A fitted model's guesses for materials that may not exist (not calculations)

Crystal  Symmetry  Method  Effective longitudinal optical phonon frequency [meV]
LiCuInGaTe4  I-4, No. 82  ML-r2SCAN+rVV10 and r2SCAN  23.7
K4SnBi2F14  P-1, No. 2  ML-DFT-r2SCAN  37.0
CaLaLiTe3  P21/m  ML-r2SCAN+rVV10 and r2SCAN  22.5
RbBi(SCN)4  P2_12_12, No. 18  ML-DFT-r2SCAN  22.9
AlCd7CuTe4Se5  R-3, No. 148  ML-r2SCAN+rVV10 and r2SCAN  20.1
LaCoTeO6  P312, No. 149  ML-r2SCAN+U  49.4
La4CeMn2WO14  R3m, No. 160  ML-DFT-r2SCAN  59.4
Zn(IO3)2  P21  ML-DFT-r2SCAN  47.8
Li3Sb  P63/mmc  ML-r2SCAN+rVV10 and r2SCAN  36.2
ZnRh2O4  Fd-3m, No. 227  ML-DFT-r2SCAN  61.4
ScAs3H6O12  R3c  ML-DFT-r2SCAN  66.4
La2O3  Pccn, No. 56  ML-DFT-r2SCAN  59.9